Surrogate-model predictions

ML-estimated r2SCAN+rVV10 gives tetragonal CdZnTe2(100) [zincblende (110)] covered by cubic RhSi(100) (remark: this method failed a lab check: work of separation) an ideal work of separation (W_sep) of 0.89 J m-2. ML-estimated r2SCAN+rVV10 predicts that cubic LaS(100) covered by cubic Al(111) has an ideal work of separation (W_sep) of 1.2 J m-2. ML-estimated r2SCAN+rVV10 predicts that rhombohedral PdCoO2(01-12) covered by orthorhombic PtSi(101) has an ideal work of separation (W_sep) of 2.01 J m-2. ML-estimated r2SCAN+rVV10 predicts that monoclinic Ba2TiO4(001) covered by orthorhombic CaPtO3(010) has an ideal work of separation (W_sep) of 2.44 J m-2. ML-estimated r2SCAN+rVV10 gives tetragonal TiAlN2(001) [rock salt (100)] covered by hexagonal TiSe(10-10) an ideal work of separation (W_sep) of 1.06 J m-2. ML-estimated r2SCAN+rVV10 predicts that cubic PbSe(100) covered by cubic Ca4Al6O13(100) has an ideal work of separation (W_sep) of 0.72 J m-2. ML-estimated r2SCAN+rVV10 predicts that trigonal Ti3O(10-10) covered by orthorhombic Cr3C(001) has an ideal work of separation (W_sep) of 4.92 J m-2. ML-estimated r2SCAN+rVV10 gives P4/mmm FePd(001) on I41/amd Mo2N(101) an ideal work of separation (W_sep) of 4.94 J m-2.